Note: every value here is a machine-learned estimate of the named method's result; none was calculated or measured. Some random noise has been added.

In this work, the attachment energy (one extra neutral interstitial joining a neutral cluster, positive if bound) for a single vanadium interstitial bound to a monovacancy with three Te substituted in its first shell in germanium at the estimated HSE06 hybrid DFT level is 1.62 eV.
For Bi on N's site next to H on N's site in wurtzite GaN (P63mc), the estimated HSE06 hybrid DFT pair binding energy for neutral pair from neutral constituents (positive means attraction) is about 1.13 eV.
The short answer is that the estimated HSE06 hybrid DFT Eb (positive if bound) for neutral pair from neutral constituents for a pair made of aluminum replacing gallium and a missing gallium atom (Al_Ga–v_Ga) in gallium antimonide-I is 0.33 eV.
For the Mo(110)/ZrO2(101) (tetragonal zirconia structure) interface after the addition of 10.3 atoms of B per square nanometre (remark: not checked against measurements), we find the estimated r2SCAN meta-GGA relaxed separation work to be about 1.2 J m⁻².
Entry for Ni_i-Ta_i in copper oxide Cu2O (Pn-3m): estimated HSE06 hybrid DFT binding energy (positive if they attract) (between neutral defects) = about 1.16 eV.
The estimated r2SCAN meta-GGA result for the interfacial segregation energy of an interstitial F atom at the interface between Y0.6B0.4O1.5 and Si(100) (remark: an idealized interface; a learned potential made the glass) is -2.3 eV.
The short answer is that the estimated HSE06 hybrid DFT association energy (positive means attraction) for neutral defects for the S-Hf pair (S<sub>Si</sub>–Hf<sub>i</sub>) in zinc blende Si<sub>0.5</sub>Ge<sub>0.5</sub> (ordered mixed crystal) is about 2.06 eV.
Estimated r2SCAN meta-GGA predicts the bulk-to-interface segregation energy for Se on a host lattice site sitting between the Pd film and the Ge(100) surface (remark: an idealized interface) to be -2.1 eV.
What does estimated r2SCAN meta-GGA give for the dopant segregation energy of HfO2 on Si(100) with one Cr atom in an interstitial position at the interface (remark: an idealized interface; a learned potential made the glass)? -0.2 eV.
The estimated HSE06 hybrid DFT prediction for the binding energy (positive if they attract) (between neutral defects) of the Cl_O–Ni_i pair in cubic indium(III) oxide is -0.14 eV.
Within the estimated HSE06 hybrid DFT approximation, the binding energy for neutral defects (energy cost of separating the pair) for the Au-Ta pair (Au_{i}–Ta_{Ge}) in diamond-cubic Ge (Fd-3m, #227) takes the value about 2.7 eV.
Estimated r2SCAN meta-GGA puts the impurity-modified work of separation for Cu(001) on Pd2Si(11-21) (Fe2P type) with B at a dose of 8.5e14 cm^-2 between them (remark: not checked against measurements) at 1.82 J m⁻².
Modelling the Be_Ge substitutional defect at the boundary between Ge(111) and a film of PtGe2 (remark: an idealized interface) with estimated r2SCAN meta-GGA, one finds that the bulk-to-interface transfer energy (dopant energy at the best interface site minus that in the semiconductor) is about -0.6 eV.
The estimated HSE06 hybrid DFT number for the binding energy (positive if they attract) (between neutral defects) of the Cr-Ni pair (Cr<sub>C</sub>–Ni<sub>i</sub>) in cubic diamond (C) is 4.9 eV.
[estimated HSE06 hybrid DFT] The pairing energy (positive = bound) for neutral defects for the As-Si pair (As<sub>N</sub>–Si<sub>B</sub>) in boron nitride (BN) (F-43m) is -1.0 eV.
